Estimates, from a fitted model

ML-estimated static relative permittivity
Sr₃PrNb₃O₁₂: 38.7
SnCl₄: 4.53
Na₃AgMoO₄: 8.7
LiY(TeO3)2: 12.1
BaGe₃Gd₂O₁₀: 11.6
La₃Er₃MnSO₁₂: 16.8
Ba4Mn3O10: 17.8
Na₀.₆Li₂.₅₂CO₄: 6.8
Nd₃Eu₃Ho₆Sc₂O₂₁: 21.6
Ba3Zn3TeS2O14: 10.4
Fe2.6334Ba0.0266Al0.19O4: 20.6
B₅Cs₇Li: 9.6
Sr₀.₇Ba₀.₃F₂: 7.1
CoWMoO₆: 19.0
LuGaO₃: 12.1
YPrO₃: 23.2
SrMnP₂O₇: 8.6
Sr₀.₅MoPb₀.₅O₄: 14.3
BaCa₅Cu₃SnO₁₁: 16.4
FeAl₂S₄: 10.4
Ca₃Ga₂Zr₄O₁₄: 19.9
Ba₂Sc₀.₆Ga₀.₄NbLa₀.₀₃₆O₆.₀₅₄: 37.3
Al0.9In0.1N: 9.7
Bi1.6La0.4S3: 66
Cd₀.₇₂Sr₀.₂₈MnO₃: 25.3
CrBiS₃: 36.9
Sr1.92La0.04Ce0.04Zn0.9Mg0.1Ge2O7: 9.1
BaCdS₂O₈: 8.9
Yb₃Ti₄Nb₅O₂₅: 32.3
RbNaMoO₄: 6.1
HoZrNbO₆: 24.3
SrLa₂CuO₅: 21.8